ML-r²SCAN on a learned potential's paths gives K migration by the vacancy mechanism in K7Ag7Bi2O17 in Cm (charge: 2, path: the easiest) a diffusion energy barrier of 0.74 eV. ML-r²SCAN+rVV10 with HSE06 band edges predicts that interstitial H in La2Cu2Se3S in P21 (in the growth that favours it most) (remark: further charges may be stable) has a defect formation energy at mid-gap of 1.69 eV. ML-r2SCAN meta-GGA gives the (131) surface of BaCa3Ga2 in Cmmm a surface formation energy of 0.54 J/m². ML-r²SCAN+rVV10 predicts that amorphous Si25C46H29 at 2.052 g/cm³ (remark: a learned potential made the glass) has a formation energy of 0.17 eV per atom. ML-r2SCAN meta-GGA gives the (110) facet of La₂CuFeO₆ in P2₁/c, No. 14 a VBM depth below vacuum of 5.17 eV. ML-r2SCAN meta-GGA predicts that Hf₆RuZn₅ in Cmmm, No. 65 has a shear modulus of 59 GPa. ML-r2SCAN meta-GGA predicts that the (112) surface of CuMnZrS4 in Imma has a surface formation energy of 0.57 J/m². ML-HSE06+SOC gives the interface of AlGaP (Al fraction 0.8125) with GaAsP (P fraction 0.1875) on Si₀.₀₃₁₂₅Ge₀.₉₆₈₇₅(110) (remark: this method failed a lab check) a conduction band lineup (GaAs₀.₈₁₂₅P₀.₁₈₇₅ measured from Al₀.₈₁₂₅Ga₀.₁₈₇₅P) of 0.17 eV. ML-r2SCAN meta-GGA predicts that the (001) facet of LaPdPO in P4/nmm, No. 129 has a workfunction of 4.58 eV. an ML model of a dielectric-dependent hybrid+SOC gives the interface of β-(In₀.₂₅Ga₀.₇₅)₂O₃ with β-Ga₂O₃ on β-Ga₂O₃(010) (remark: this method failed a lab check) a valence band lineup (β-In₀.₅Ga₁.₅O₃ measured from β-Ga₂O₃) of 0.05 eV. ML-HSE06 hybrid DFT gives the (001) facet of Rb₃ScNp₂Te₆ in C2/m, No. 12 (from the bulk band edges) a VBM depth below vacuum of 1.98 eV. ML-r2SCAN meta-GGA predicts that Zr5Al3C2 in Cmcm has an orientation-averaged linear expansion coefficient α(300 K) of 7.4 ppm/K.